Properties predicted by machine learning for materials that may not exist (not calculations).

When HfTeO3 (space group P2_1/c) is calculated with ML-r2SCAN+rVV10 shifted to the HSE06 gap, the long-wavelength birefringence is 0.19. When Ta5VSe6 (space group Immm) is calculated with ML-r2SCAN, the imaginary part of the interband dielectric function at 2 eV is 15.